Surrogate-model predictions

Q: What does ML-predicted r2SCAN+rVV10 give for a film of YPt2(100) on Sc2C(10-10)?
A: The work of separation W_sep is 3.39 J/m².

Q: What does ML-predicted r2SCAN+rVV10 give for Fm-3m NiSi2(110) on Cmc21 SrBi2Ta2O9(100) (remark: this method failed a lab check: work of separation)?
A: The work of separation W_sep is 1.59 J/m².

Q: What does ML-predicted r2SCAN+rVV10 give for a film of Zr3O(0001) on Ti3O(0001)?
A: The work of separation W_sep is 4.12 J/m².

Q: What does ML-predicted r2SCAN+rVV10 give for a film of Pd13Te3(111) on BaMg2P2(0001) (remark: this method failed a lab check: work of separation)?
A: The work of separation W_sep is 2.45 J/m².